Learned estimates of DFT results for real and hypothetical materials:

When Ge_As in CaGa2As2 (space group R-3m, no. 166) is calculated with ML-HSE (remark: further charges may be stable), the acceptor ionization energy (-1/0) is 0.00 eV.
We ran ML-r2SCAN with HSE06 band edges on interstitial B in BF3 (space group P4/nmm) (remark: further charges may be stable) and found that its acceptor ionization energy (-1/0) is 7.62 eV.
When O_i in Mg2ZrO4 (space group Pbam, no. 55) is calculated with ML-r2SCAN with HSE06 band edges (remark: further charges may be stable), the acceptor ionization energy (-1/0) is 2.48 eV.
We ran ML-HSE on Ba_O in MgHf2O5 (space group Cmcm, no. 63) (remark: further charges may be stable) and found that its acceptor ionization energy (-1/0) is 5.41 eV.